# Neural-network predictions for possibly hypothetical materials (not simulated directly)

With ML-HSE06+SOC, we obtain for AlSb/In0.3125Ga0.6875P0.125Sb0.875 on GaSb(110) (remark: this method failed a lab check) an electron barrier from the first layer into the second of -0.62 eV. With ML-HSE06+SOC, we obtain for the MgS₀.₂₅Se₀.₆₂₅Te₀.₁₂₅/In₀.₂₅Ga₀.₇₅As₀.₇₅Sb₀.₂₅ interface, (001) orientation, at the in-plane lattice constant of Zn₀.₃₇₅Cd₀.₆₂₅Se (remark: this method failed a lab check) an electron barrier from the first layer into the second of -0.89 eV. Calculations on the InAsSb (Sb fraction 0.625)/AlAs interface, (001) orientation, at the in-plane lattice constant of GaP with ML-HSE06+SOC (remark: this method failed a lab check) yield an electron barrier from the first layer into the second of 0.56 eV. With ML-HSE06+SOC, we obtain for the Cd₀.₈₁₂₅Mg₀.₁₈₇₅S₀.₈₁₂₅Te₀.₁₈₇₅/InP interface, (110) orientation, at the in-plane lattice constant of InP (remark: this method failed a lab check) an electron barrier from the first layer into the second of 0.04 eV. Calculations on the InP/MgSeTe (Te fraction 0.3125) interface, (001) orientation, at the in-plane lattice constant of InP with ML-HSE06+SOC (remark: this method failed a lab check) yield an electron barrier from the first layer into the second of 0.86 eV. With ML-HSE06+SOC, we obtain for the InGaP (In fraction 0.3125)/InAlP (In fraction 0.125) interface, (001) orientation, at the in-plane lattice constant of GaAs (remark: this method failed a lab check) an electron barrier from the first layer into the second of -0.42 eV. With ML-HSE06+SOC, we obtain for the AlGaP (Al fraction 0.9375)/AlAsP (P fraction 0.75) interface, (001) orientation, at the in-plane lattice constant of GaAs (remark: this method failed a lab check) an electron barrier from the first layer into the second of 0.06 eV. With ML-HSE06+SOC, we obtain for the In₀.₆₂₅Al₀.₀₆₂₅Ga₀.₃₁₂₅P/In₀.₂₅Al₀.₆₂₅Ga₀.₁₂₅As₀.₁₈₇₅P₀.₈₁₂₅ interface, (001) orientation, at the in-plane lattice constant of InP (remark: this method failed a lab check) an electron barrier from the first layer into the second of 0.09 eV. Calculations on GaAs0.875Sb0.125/In0.125Al0.5Ga0.375As0.625P0.375 on GaAs(001) with ML-HSE06+SOC (remark: this method failed a lab check) yield an electron barrier from the first layer into the second of 0.27 eV. With ML-HSE06+SOC, we obtain for Si0.375Ge0.625/Si0.875Ge0.125 on GaAs(110) (remark: this method failed a lab check) an electron barrier from the first layer into the second of -0.31 eV. Calculations on the GeSn (Sn fraction 0.09375)/Si interface, (001) orientation, at the in-plane lattice constant of Zn₀.₇₅Cd₀.₂₅Se with ML-HSE06+SOC (remark: this method failed a lab check) yield an electron barrier from the first layer into the second of -0.48 eV. Calculations on GaAs0.25P0.75/AlP on GaP0.5625Sb0.4375(001) with ML-HSE06+SOC (remark: this method failed a lab check) yield an electron barrier from the first layer into the second of -0.35 eV. Calculations on the In₀.₁₈₇₅Al₀.₆₈₇₅Ga₀.₁₂₅N/In₀.₂₅Al₀.₃₁₂₅Ga₀.₄₃₇₅N interface, (0001) orientation, at the in-plane lattice constant of AlN with ML-HSE06+SOC (remark: this method failed a lab check) yield an electron barrier from the first layer into the second of -0.53 eV. Calculations on the ZnCdS (Zn fraction 0.5625)/GaAsP (P fraction 0.0625) interface, (110) orientation, at the in-plane lattice constant of GaAs with ML-HSE06+SOC (remark: this method failed a lab check) yield an electron barrier from the first layer into the second of 0.27 eV. Calculations on InAs/In0.25Al0.75As0.75Sb0.25 on GaSb(110) with ML-HSE06+SOC (remark: this method failed a lab check) yield an electron barrier from the first layer into the second of 0.82 eV. Calculations on GaAs0.1875Sb0.8125/AlP0.0625Sb0.9375 on AlP(001) with ML-HSE06+SOC (remark: this method failed a lab check) yield an electron barrier from the first layer into the second of -0.35 eV.